{"formula": "hexagonal Hf3Zr3BeGe2", "sg": "P-62m, No. 189", "xc": "ML-r²SCAN", "G [GPa]": 81}